Q: What does ML-r2SCAN+rVV10 give for tetragonal InGaP2(112) [zincblende (110)] on trigonal hafnium disulfide (0001) (remark: this method failed a lab check)?
A: The interface separation energy is 0.23 J/m².

Task: estimate the ML-r2SCAN+rVV10 result for rock-salt niobium nitride (100) on tetragonal copper gallium diselenide (110), coincidence cell 2 (remark: this method failed a lab check).
Answer: interface separation energy 1.06 J/m²

Task: estimate the ML-r2SCAN+rVV10 result for orthorhombic zinc monoarsenide (001) on tetragonal dimolybdenum nitride (101) (remark: this method failed a lab check).
Answer: interface separation energy 3.08 J/m²

Q: What does ML-r2SCAN+rVV10 give for orthorhombic Sr3Sn2O7(100) on tetragonal copper tungsten sulfide (001) (remark: this method failed a lab check)?
A: The interface separation energy is 0.34 J/m².

Task: estimate the ML-r2SCAN+rVV10 result for half-Heusler TmNiSb(110) on silica(110) (I-42d) (remark: this method failed a lab check).
Answer: interface separation energy 2.01 J/m²

Task: estimate the ML-r2SCAN+rVV10 result for hexagonal barium nickelate (11-20) on cubic gallium arsenide (111)B (remark: this method failed a lab check).
Answer: interface separation energy 1.14 J/m²

Q: What does ML-r2SCAN+rVV10 give for rhombohedral ferric oxide (0001) on indium monoselenide (0001) (P63/mmc) (remark: this method failed a lab check)?
A: The interface separation energy is 0.43 J/m².

Q: What does ML-r2SCAN+rVV10 give for Im-3m Fe(110) on Pnma MgB4(100) (remark: this method failed a lab check)?
A: The interface separation energy is 2.62 J/m².

Q: What does ML-r2SCAN+rVV10 give for C2/c LaNbO4(110) on Fm-3m PbSe(100) (remark: this method failed a lab check)?
A: The interface separation energy is 0.61 J/m².

Task: estimate the ML-r2SCAN+rVV10 result for cubic LaPd3(110) on orthorhombic germanium monosulfide (001) (remark: this method failed a lab check).
Answer: interface separation energy 1.86 J/m²

Task: estimate the ML-r2SCAN+rVV10 result for cubic YMg(100) on sulvanite-type copper vanadium selenide (100) (remark: this method failed a lab check).
Answer: interface separation energy 2.39 J/m²

Task: estimate the ML-r2SCAN+rVV10 result for cubic lanthanum tristannide (100) on anti-K2NiF4-type Ca4P2O(001) (remark: this method failed a lab check).
Answer: interface separation energy 0.96 J/m²

Q: What does ML-r2SCAN+rVV10 give for P63/mmc Ti2AlC(0001) on P312 SrGeTeO6(11-20) (remark: this method failed a lab check)?
A: The interface separation energy is 5.79 J/m².

Task: estimate the ML-r2SCAN+rVV10 result for tetragonal Zr3Ge(100) on cubic lanthanum antimonide (100) (remark: this method failed a lab check).
Answer: interface separation energy 1.90 J/m²

Task: estimate the ML-r2SCAN+rVV10 result for P4/mcc TaTe4(100) on R-3c GaF3(01-12) (remark: this method failed a lab check).
Answer: interface separation energy 0.30 J/m²

Task: estimate the ML-r2SCAN+rVV10 result for tetragonal chromium dioxide (100) on trigonal lanthanum oxysulfide (0001) (remark: this method failed a lab check).
Answer: interface separation energy 1.15 J/m²